Estimated by a model fitted to DFT

* tetragonal HfSiO4(101) covered by cubic Na2Te(110): ML-predicted r²SCAN+rVV10 work of separation W_sep 1.1 J m⁻²
* cubic V3Ge(110) covered by hexagonal TaSi2(10-10): ML-predicted r²SCAN+rVV10 work of separation W_sep 5.74 J m⁻²
* rhombohedral Bi(0001) covered by cubic Mo(110): ML-predicted r²SCAN+rVV10 work of separation W_sep 1.49 J m⁻²
* cubic ZnGa2O4(100) covered by orthorhombic FeP2(101): ML-predicted r²SCAN+rVV10 work of separation W_sep 2.09 J m⁻²
* trigonal AlPO4(0001) covered by cubic ScPt3(111): ML-predicted r²SCAN+rVV10 (remark: this method failed a lab check: work of separation) work of separation W_sep 1.73 J m⁻²
* cubic TlBr(110) covered by cubic CdTe(110): ML-predicted r²SCAN+rVV10 work of separation W_sep 0.27 J m⁻²
* orthorhombic Cu2GeTe3(010) covered by cubic Ni(110): ML-predicted r²SCAN+rVV10 work of separation W_sep 2.4 J m⁻²
* Cmcm CaSO4(010) on Fm-3m NaI(100): ML-predicted r²SCAN+rVV10 work of separation W_sep 0.23 J m⁻²
* cubic MgSe2(100) covered by cubic KMgF3(100): ML-predicted r²SCAN+rVV10 work of separation W_sep 0.47 J m⁻²
* hexagonal Ti2AlN(0001) covered by cubic Co2MnSi(111): ML-predicted r²SCAN+rVV10 work of separation W_sep 4.88 J m⁻²
* Fm-3m Co(100) on Cmcm Gd3NbO7(010): ML-predicted r²SCAN+rVV10 (remark: this method failed a lab check: work of separation) work of separation W_sep 1.08 J m⁻²
* Pm-3m PrHg(111) on P63/mmc WS2(0001): ML-predicted r²SCAN+rVV10 (remark: this method failed a lab check: work of separation) work of separation W_sep 1.17 J m⁻²